# Properties predicted by machine learning for possibly hypothetical materials

* Y4BeI5 (space group C2/m): ML-DFT-HSE06 estimated E_g 0.00 eV
* Be(SCBr)2·4H2O (space group P21/c): ML-DFT-HSE06 estimated E_g 5.27 eV
* Rb3Ag3PbBr8 (space group C2/m): ML-DFT-HSE06 estimated E_g 3.40 eV
* Y2Mg3CdS7 (space group P-1): ML-DFT-HSE06 estimated E_g 3.08 eV
* MgAlSbTe (space group Pmn21): ML-DFT-HSE06 estimated E_g 2.29 eV
* Y6Bi17WO36 (space group P1): ML-DFT-HSE06 estimated E_g 1.31 eV
* Ba4As2S (space group Fd-3m): ML-DFT-HSE06 estimated E_g 1.56 eV
* Cs2NiTe2 (space group Immm): ML-DFT-HSE06 estimated E_g 1.66 eV
* Be3CO (space group R-3): ML-DFT-HSE06 estimated E_g 2.90 eV
* CrSiSe3 (space group Cm): ML-DFT-HSE06 estimated E_g 1.24 eV
* ZnSc2GeN4 (space group I-42m): ML-DFT-HSE06 estimated E_g 3.55 eV
* Sr4ScTaCr2O12 (space group F-43m): ML-DFT-HSE06 estimated E_g 1.91 eV
* LiAc4AgO8 (space group Cmmm): ML-DFT-HSE06 estimated E_g 1.96 eV
* Ni8PtB2 (space group C2/m): ML-DFT-HSE06 estimated E_g 0.00 eV
* SrSn5O11 (space group Cmcm): ML-DFT-HSE06 estimated E_g 3.28 eV
* Rb2NaNiBr6 (space group P1): ML-DFT-HSE06 estimated E_g 1.00 eV